1. Y3CuIr2In3 [P-62m]: ML-DFT (r2SCAN) elastic stiffness C44 59.1 GPa
2. rhombohedral Al₄FeSm [R3̄m]: ML-DFT (r2SCAN) elastic stiffness C44 67.2 GPa
3. tetragonal AuAc₂O₂ [I4/mmm]: ML-DFT (r2SCAN) elastic stiffness C44 10.6 GPa
4. triclinic CoBeTiSi₃O₁₁ [P1̄]: ML-DFT (r2SCAN) elastic stiffness C44 48.9 GPa